Source of all values: a machine-learned model estimating the named method's output, not calculations or measurements. Some random noise has been added.

[surrogate HSE06] The interstitial trapping energy (energy before capture minus energy after, neutral charge states throughout) for silicon containing an extra Cl atom between lattice sites attached to a single Bi2V defect is about 3.3 eV.
Evaluating the best-site segregation energy for Hf5Si3 on Si(111) with the Cr interstitial at the interface (remark: an idealized interface) with surrogate r2SCAN gives about -3.2 eV.
The pair binding energy (energy of the isolated neutral defects minus that of the neutral pair) that surrogate HSE06 assigns to In2O3 (Ia-3) containing the Ta_i defect and substitutional Pt on the In site as nearest neighbours is 4.0 eV.
Surrogate HSE06 | a vacant site bordered by one P and one As in substitutional positions in silicon (remark: all defects neutral) | total cluster binding energy | 3.9 eV
In this work, the best-site segregation energy for Li at an interstitial site at an interface site in the Hf3Si2/Si(001) stack (remark: an idealized interface) at the surrogate r2SCAN level is -0.6 eV.
Question: For a complex of H substituting for O and Si at a site normally held by Zr at nearest-neighbour separation in monoclinic ZrO2, what is the pair binding strength (energy by which the neutral pair lies below its separate neutral constituents) in surrogate HSE06? Answer: 0.4 eV.
When the interface between Bi(0001) and anti-anatase-type Mo2N(100) containing N at 6.0 atoms per nm² (remark: not checked against measurements) is treated with surrogate r2SCAN, the relaxed adhesion energy (work per area to split the interface, minimized over which surface keeps the impurity) is 0.4 J/m².
For the ZrGe2 (C49)/Ge(111) interface with an extra Au atom between lattice sites (remark: an idealized interface), surrogate r2SCAN gives the interfacial segregation energy as about -2.5 eV.
